According to ML-r2SCAN and r2SCAN+rVV10, Cl6K2Si (Fm-3m, no. 225) has an electronic dielectric constant of 2.77.